| Formula | Space group | Method | Density [g/cm³] |
|---|---|---|---|
| H3 Hf2 Li1 O8 Te1 | R-3 | ML-r2SCAN+rVV10 | 6.01 |
| Co3 La2 O9 Sr1 | P-1 | ML-r2SCAN+U | 6.68 |
| Sr8PuSb3I4 | R-3m | ML-r2SCAN+rVV10 | 4.88 |
| O24 Pb8 Ti3 Zr1 | Cmcm | ML-r2SCAN | 8.22 |
| Cs1 Fr4 I12 K1 Sc2 | Fm-3m | ML-r2SCAN+rVV10 | 4.58 |
| Fe10 O17 P2 Tc1 | P-1 | ML-r2SCAN+U+rVV10 | 5.04 |
| Al1 C3 Nd2 Y2 Zr4 | Cmmm | ML-r2SCAN | 5.83 |
| Al1 Cd2 O6 Ta1 | C2 | ML-r2SCAN | 7.64 |
| In1 Li1 Nb2 S7 | P-31m | ML-r2SCAN+rVV10 | 3.95 |
| NiRh2Bi2 | Pmmn | ML-r2SCAN | 12.1 |
| Au1 Ge4 La2 Pt3 | P-4m2 | ML-r2SCAN | 11.5 |
| CaPd2AuSe6 | Cmmm | ML-r2SCAN | 6.56 |
| Ba2 K1 Nb3 O10 | P4/mmm | ML-r2SCAN | 5.18 |
| O6 Rb1 Ru2 | P-31m | ML-r2SCAN | 4.44 |
| C6H12I2GeSe2 | Cmc2_1 | ML-r2SCAN+rVV10 | 2.88 |
| PbPtSe3 | Pnma | ML-r2SCAN | 8.53 |
| F1 N1 O3 Zn1 | I2_12_12_1 | ML-r2SCAN+rVV10 | 3.35 |
| Ag4 Ir4 Sr3 | P4_2nm | ML-r2SCAN | 10.0 |
| Cs1 I8 Rb5 Sr1 | R-3c | ML-r2SCAN+rVV10 | 3.78 |
| Ba2 K1 O5 P1 | I4/mcm | ML-HSE06 | 4.65 |
| As2 Cs15 P3 Sb4 Sn3 | P2_1/c | ML-r2SCAN+rVV10 | 4.34 |
| Ca1 Po4 Sb4 | P-3m1 | ML-r2SCAN+rVV10 | 7.23 |
| Al1 Au3 O4 | Cccm | ML-r2SCAN | 10.4 |
| Ag1 Mg1 Sc4 | R-3m | ML-r2SCAN | 3.73 |